Q: What does ML-r²SCAN give for Mg4Ni3Pt (R-3m, no. 166)?
A: The reflectance at a wavelength of 650 nm is 64 %.

Q: What does ML-r2SCAN+U give for Cs2NpI6 (Fm-3m, no. 225)?
A: The total magnetic moment per atom is 0.00 Bohr magnetons per atom.

Task: estimate the ML-HSE result for Ca2YSbO6 (R3, no. 146).
Answer: predicted band-gap energy (incl. SOC) 5.7 eV

Q: What does ML-r2SCAN+rVV10 give for GeMoN4H2 (Pm)?
A: The total magnetic moment per atom is 0.00 Bohr magnetons per atom.